Machine-learning estimates, not calculations

## P-31c Ti6O(10-10) on P4/mmm MnIr(112)
ML-estimated r2SCAN+rVV10 results
work of separation (WoS): 4.5 J m-2

## NbRh3 (100) (Pm-3m) grown on MgCu2 (100) (Fd-3m)
ML-estimated r2SCAN+rVV10 results
work of separation (WoS): 3.6 J m-2

## NbO (100) (Pm-3m) grown on Pd13Te3 (100) (Fd-3m)
ML-estimated r2SCAN+rVV10 results
work of separation (WoS): 3.3 J m-2

## HoTl (110) (Pm-3m) grown on W (111) (Im-3m)
ML-estimated r2SCAN+rVV10 results
work of separation (WoS): 3.5 J m-2

## Cu2CdSnS4 (001) (I-42m) grown on AgScO2 (0001) (R-3m)
ML-estimated r2SCAN+rVV10 results
work of separation (WoS): 1.4 J m-2

## SrCu2O2 (100) (I41/amd) grown on MgI2 (0001) (P-3m1)
ML-estimated r2SCAN+rVV10 results
work of separation (WoS): 0.4 J m-2

## Pd3Sn (110) (Pm-3m) grown on K3P (10-10) (P63/mmc)
ML-estimated r2SCAN+rVV10 results
remark: this method failed a lab check: work of separation
work of separation (WoS): 1.3 J m-2

## Ni (001)/orthorhombic perovskite-structured LaGaO3 (120)
ML-estimated r2SCAN+rVV10 results
remark: this method failed a lab check: a work of adhesion's change between two substrates
interfacial cleavage energy: 1.8 J m-2

## P-421m BaS3(001) on P43212 Y2Ge2O7(001)
ML-estimated r2SCAN+rVV10 results
work of separation (WoS): 0.7 J m-2

## LuMg (100) (Pm-3m) grown on YF3 (010) (Pnma)
ML-estimated r2SCAN+rVV10 results
remark: this method failed a lab check: work of separation
work of separation (WoS): 1 J m-2

## V2AlC (0001) (P63/mmc) grown on BaAl2O4 (0001) (P6322)
ML-estimated r2SCAN+rVV10 results
remark: this method failed a lab check: work of separation
work of separation (WoS): 2.7 J m-2

## V (110) (Im-3m) grown on Ba2BiSbO6 (01-12) (R-3)
ML-estimated r2SCAN+rVV10 results
remark: this method failed a lab check: work of separation
work of separation (WoS): 1.6 J m-2

## In (110) (I4/mmm) grown on ScRh3 (110) (Pm-3m)
ML-estimated r2SCAN+rVV10 results
work of separation (WoS): 3.4 J m-2

## Ca3GeO (110) (Imma) grown on PbTi3O7 (001) (P21/m)
ML-estimated r2SCAN+rVV10 results
work of separation (WoS): 1.8 J m-2

## SrO2 (001) (I4/mmm) grown on C (111) (Fd-3m)
ML-estimated r2SCAN+rVV10 results
work of separation (WoS): 0.7 J m-2

## BPO4 (100) (I-4) grown on CaBr2 (010) (Pnnm)
ML-estimated r2SCAN+rVV10 results
work of separation (WoS): 0.7 J m-2

## I-42d AgAlSe2(101) on Pbam PbZrO3(001)
ML-estimated r2SCAN+rVV10 results
work of separation (WoS): 1.3 J m-2

## NaBr (100) (Fm-3m) grown on CdSe (110) (F-43m)
ML-estimated r2SCAN+rVV10 results
work of separation (WoS): 0.3 J m-2

## Fm-3m Ag(100) on Pm-3n Mo3Si(111)
ML-estimated r2SCAN+rVV10 results
work of separation (WoS): 2.6 J m-2

## YCu5 (10-10) (P6/mmm) grown on TaB2 (10-11) (P6/mmm)
ML-estimated r2SCAN+rVV10 results
work of separation (WoS): 2.8 J m-2

## AuZn (100) (Pm-3m) grown on ZrPtGe (100) (Pnma)
ML-estimated r2SCAN+rVV10 results
work of separation (WoS): 3.5 J m-2

## TiN (100) (Fm-3m) grown on ZrRu (110) (Pm-3m)
ML-estimated r2SCAN+rVV10 results
work of separation (WoS): 2.4 J m-2

## LaH2 (110) (Fm-3m) grown on CuInS2 (110) (I-42d)
ML-estimated r2SCAN+rVV10 results
remark: this method failed a lab check: work of separation
work of separation (WoS): 1.9 J m-2

## MoO3 (100) (Pnma) grown on Ba3GeO (010) (Pnma)
ML-estimated r2SCAN+rVV10 results
work of separation (WoS): 2.7 J m-2

## CaTi2O4 (021) (Cmcm) grown on CdAs2 (110) (I4122)
ML-estimated r2SCAN+rVV10 results
remark: this method failed a lab check: work of separation
work of separation (WoS): 1.9 J m-2

## I4/mcm Fe2B(101) on Pm-3m BaMoO3(100)
ML-estimated r2SCAN+rVV10 results
work of separation (WoS): 2.6 J m-2

## Rh (001)/antifluorite-structured Na2O (110)
ML-estimated r2SCAN+rVV10 results
remark: this method failed a lab check: a work of adhesion's change between two substrates
interfacial cleavage energy: 1.6 J m-2

## FeAl6 (001) (Cmcm) grown on LuS (100) (Fm-3m)
ML-estimated r2SCAN+rVV10 results
work of separation (WoS): 1.6 J m-2

## F-43m BeS(100) on P-3m1 Pr2O2S(0001)
ML-estimated r2SCAN+rVV10 results
work of separation (WoS): 1.4 J m-2

## BiO2 (111) (C2/c) grown on YOF (0001) (R-3m)
ML-estimated r2SCAN+rVV10 results
work of separation (WoS): 1.1 J m-2

## Cu (111)/TiSi2 (001) (C54 type)
ML-estimated r2SCAN+rVV10 results
remark: this method has passed no lab check, and failed one on pairs that react
interfacial cleavage energy: 3.1 J m-2

## Ce (001)/YB-terminated aluminium diboride-structured YB2 (11−21)
ML-estimated r2SCAN+rVV10 results
remark: this method has passed no lab check, and failed one on pairs that react
interfacial cleavage energy: 2.6 J m-2